ML-r2SCAN gives ZnO (10-10) contacted by PtSn a γ_int of 1.25 J/m2.
ML-r2SCAN+rVV10 predicts that Li2Sn3S4 in R-3m, #166 has a modulus of elasticity in shear of 29.2 GPa.
ML-r2SCAN gives the Cu–Gd antisite pair in GdCu in P4/nmm, #129 (charge: 0) an energy required to interchange two atoms on nearby lattice sites of 2.49 eV.
ML-r2SCAN gives Cs3SrZn2F9 in P-3m1, #164 a predicted band gap of 5.71 eV.